# Approximate values from a learned model for real and hypothetical materials (not calculations)

Na5YO4 in Pbca
functional: ML-r2SCAN
K_0: 52 GPa

Y3IrPt2Zn3 in P-62m
functional: ML-r2SCAN
K_0: 113 GPa

Nb3Pd4B7 in Cmcm
functional: ML-r2SCAN
K_0: 248 GPa

Sr2La2V in Immm
functional: ML-PBEsol
K_0: 22.1 GPa

Hf5Ge4 in P-3m1
functional: ML-r2SCAN
K_0: 138 GPa

Ti2BeB3 in Imm2
functional: ML-r2SCAN
K_0: 225 GPa

K12Ir4O17 in Pmm2
functional: ML-PBEsol
K_0: 37.0 GPa

Ta3Be2 in P4/mbm
functional: ML-r2SCAN
K_0: 196 GPa

Mn2SbAs3 in P4
functional: ML-r²SCAN+rVV10
K_0: 50.6 GPa

Ti2AgZn in P4/mmm
functional: ML-r2SCAN
K_0: 117 GPa

CeTiO4 in I4_1/a
functional: ML-PBEsol
K_0: 168 GPa

Cr3Ga8MoRu5 in P4/mmm
functional: ML-r2SCAN
K_0: 180 GPa